# Learned estimates of DFT results for real and hypothetical materials

With ML-r2SCAN, we obtain for Ba2PdPt3 (Pmm2) a worst-axis resistivity scaling figure of merit ρ0 × λ of 87 ×10⁻¹⁶ Ω m². With ML-r2SCAN, we obtain for VCu (I4/mmm) a worst-axis resistivity scaling figure of merit ρ0 × λ of 17.3 ×10⁻¹⁶ Ω m². Calculations on Pu3ScTe2 (Immm) with ML-r2SCAN+rVV10 yield a worst-axis resistivity scaling figure of merit ρ0 × λ of 82 ×10⁻¹⁶ Ω m². With ML-r2SCAN, we obtain for Hf3CS3 (P63/mmc) a worst-axis resistivity scaling figure of merit ρ0 × λ of 169 ×10⁻¹⁶ Ω m². Calculations on PrCr2As2 (I4/mmm) with ML-r2SCAN yield a worst-axis resistivity scaling figure of merit ρ0 × λ of 34.0 ×10⁻¹⁶ Ω m². With ML-r2SCAN, we obtain for La2Pd3Ga5 (P-4m2) a worst-axis resistivity scaling figure of merit ρ0 × λ of 39.6 ×10⁻¹⁶ Ω m². Calculations on Sc2HgAgN (P4/mmm) with ML-r2SCAN yield a worst-axis resistivity scaling figure of merit ρ0 × λ of 20.5 ×10⁻¹⁶ Ω m². With ML-r2SCAN, we obtain for Ca2Pd4GaPt3 (P-4m2) a worst-axis resistivity scaling figure of merit ρ0 × λ of 21.6 ×10⁻¹⁶ Ω m². With ML-r2SCAN, we obtain for Zr9Fe28Si2Rh2C8 (P-6) a worst-axis resistivity scaling figure of merit ρ0 × λ of 55 ×10⁻¹⁶ Ω m². Calculations on LaZnAu3 (I-4m2) with ML-r2SCAN yield a worst-axis resistivity scaling figure of merit ρ0 × λ of 17.0 ×10⁻¹⁶ Ω m². With ML-r2SCAN, we obtain for Y11Ni24Pd14Pb4 (Fmmm) a worst-axis resistivity scaling figure of merit ρ0 × λ of 30.0 ×10⁻¹⁶ Ω m². Calculations on NbMn2 (Pmma) with ML-r2SCAN yield a worst-axis resistivity scaling figure of merit ρ0 × λ of 34.1 ×10⁻¹⁶ Ω m². With ML-r2SCAN, we obtain for Hf6Mg4Ga2Cu6Ge (R-3m) a worst-axis resistivity scaling figure of merit ρ0 × λ of 29.4 ×10⁻¹⁶ Ω m². Calculations on O2Cu7 (P-31m) with ML-r2SCAN yield a worst-axis resistivity scaling figure of merit ρ0 × λ of 43.2 ×10⁻¹⁶ Ω m². With ML-r2SCAN, we obtain for La2Ta4Zn3C3 (P21/m) a worst-axis resistivity scaling figure of merit ρ0 × λ of 41.8 ×10⁻¹⁶ Ω m². With ML-r2SCAN, we obtain for Sr8IrPt3 (C222) a worst-axis resistivity scaling figure of merit ρ0 × λ of 54 ×10⁻¹⁶ Ω m².